Output of a DFT surrogate for possibly hypothetical materials (not simulated directly):

We ran ML-r²SCAN+rVV10 on amorphous Hf89Ta7La4 oxide (remark: a learned potential made the glass) and found that its modulus of elasticity is 144 GPa.
We ran ML-r²SCAN+rVV10 on CuNH glass (atomic ratio Cu:N:H = 27:55:18, 2.564 g/cc) (remark: a learned potential made the glass) and found that its modulus of elasticity is 149 GPa.
We ran ML-r²SCAN+rVV10 on amorphous Si75Te20Ta5 oxide (remark: a learned potential made the glass) and found that its modulus of elasticity is 60 GPa.
We ran ML-r²SCAN+rVV10 on Si–B–O–N glass (33.5 at.% Si, 2.9 at.% B, 48.4 at.% O and 15.3 at.% N) (remark: a learned potential made the glass) and found that its modulus of elasticity is 97 GPa.
When ZnAgTeSe glass (atomic ratio Zn:Ag:Te:Se = 34:17:22:27) is calculated with ML-r²SCAN+rVV10 (remark: a learned potential made the glass), the modulus of elasticity is 39 GPa.
When MoTiN glass (atomic ratio Mo:Ti:N = 71:25:4) is calculated with ML-r2SCAN (remark: a learned potential made the glass; the modulus is about 15% above a fully relaxed glass's), the modulus of elasticity is 145 GPa.
When Si–Zr–B–O glass (21.4 at.% Si, 8.5 at.% Zr, 4.1 at.% B and 66 at.% O) is calculated with ML-r²SCAN+rVV10 (remark: a learned potential made the glass), the modulus of elasticity is 64 GPa.
We ran ML-r²SCAN+rVV10 on Zr–Y–Al–O glass (13.8 at.% Zr, 13.8 at.% Y, 9.7 at.% Al and 62.8 at.% O) (remark: a learned potential made the glass) and found that its modulus of elasticity is 130 GPa.
When Si–B–Ge–Ba–O glass (16.3 at.% Si, 14.2 at.% B, 4 at.% Ge, 1.8 at.% Ba and 63.7 at.% O) is calculated with ML-r²SCAN+rVV10 (remark: a learned potential made the glass), the modulus of elasticity is 42 GPa.
We ran ML-r²SCAN+rVV10 on Hf–Si–Al–O glass (25.8 at.% Hf, 4.4 at.% Si, 3.7 at.% Al and 66 at.% O) (remark: a learned potential made the glass) and found that its modulus of elasticity is 139 GPa.
When Zn–Ga–In–Sn–O glass (32.9 at.% Zn, 6.9 at.% Ga, 5.1 at.% In, 1.4 at.% Sn and 53.7 at.% O) is calculated with ML-r²SCAN+rVV10 (remark: a learned potential made the glass), the modulus of elasticity is 97 GPa.
When Zn–In–Ge–W–O glass (17.7 at.% Zn, 9.4 at.% In, 7.9 at.% Ge, 4.3 at.% W and 60.6 at.% O) is calculated with ML-r²SCAN+rVV10 (remark: a learned potential made the glass), the modulus of elasticity is 84 GPa.
We ran ML-r²SCAN+rVV10 on amorphous Zr48P46Si6 oxide (remark: a learned potential made the glass) and found that its modulus of elasticity is 76 GPa.
We ran ML-r²SCAN+rVV10 on amorphous Pd94Sc6 oxynitride with 55% N (remark: a learned potential made the glass) and found that its modulus of elasticity is 64 GPa.
We ran ML-r²SCAN+rVV10 on amorphous Zn66In17Ge17 oxide (remark: a learned potential made the glass) and found that its modulus of elasticity is 91 GPa.
We ran ML-r2SCAN on non-crystalline CoWB (atomic ratio Co:W:B = 62:29:9) (remark: a learned potential made the glass; the modulus is about 15% above a fully relaxed glass's) and found that its modulus of elasticity is 196 GPa.